Estimated by a model fitted to DFT

At the ML-estimated HSE06 level, Cu on Ti's site next to Y on Sr's site in antiferrodistortive SrTiO3 (remark: shallow levels aren't counted) shows a +2/+1 charge-state transition energy above the VBM of 0.36 eV.
At the surrogate HSE06 level, a La atom occupying a Be site paired with an O atom at an interstitial site in wurtzite BeO (remark: shallow levels aren't counted) shows a thermodynamic charge transition level (+1/-1) from the valence band of 4.41 eV.
According to estimated HSE06, Zr on Si's site next to interstitial N in α-quartz SiO2 (remark: shallow levels aren't counted) has a ε(0/-1) above the valence band maximum of 3.77 eV.
According to estimated HSE06, P on Zr's site next to Si on Zr's site in monoclinic ZrO2 (remark: shallow levels aren't counted) has a thermodynamic -1/-3 level above the valence band of 4.9 eV.
According to ML-estimated HSE06, the Zr_O-Cu_i complex in zircon, ZrSiO4 (remark: shallow levels aren't counted) has a transition level above valence band (+7/+5) of 1.26 eV.
At the surrogate HSE06 level, a single Zn atom replacing O and the Y-on-In substitution side by side in crystalline InGaZnO4, with Ga and Zn ordered in rows (remark: shallow levels aren't counted) shows a (+1/0) level measured from the valence band maximum of 2.23 eV.
At the estimated HSE06 level, Ta on Zr's site next to interstitial Na in HfZrO4 (Pc) (an ordered alloy) (remark: shallow levels aren't counted) shows a thermodynamic +2/+1 level above the valence band of 4.52 eV.
At the ML-HSE06 level, the Ca_Ga-I_O complex in beta-Ga2O3 (C2/m) (remark: shallow levels aren't counted) shows a (+2/+1) level measured from the valence band maximum of 1.03 eV.
According to estimated HSE06, the Se_O substitutional defect and substitutional Ti on the Ge site side by side in α-quartz GeO2 (P3121) (remark: shallow levels aren't counted) has a transition level for +2/+1 relative to the VBM of 1.29 eV.
At the ML-HSE06 level, a single Ga interstitial next to the La_Ga substitutional defect in wurtzite GaN (remark: shallow levels aren't counted) shows a position of the +1/-1 level above the VBM of 3.17 eV.
At the surrogate HSE06 level, the nearest-neighbour pair of a single Mn interstitial and the Zn_In substitutional defect in zinc-blende InP (remark: shallow levels aren't counted) shows a +1/0 charge-state transition energy above the VBM of 0.88 eV.
According to ML-estimated HSE06, the nearest-neighbour pair of Br occupying one O site and a single Al vacancy in corundum (Al2O3) (remark: shallow levels aren't counted) has a ε(-1/-2) referenced to the valence band edge of 2.24 eV.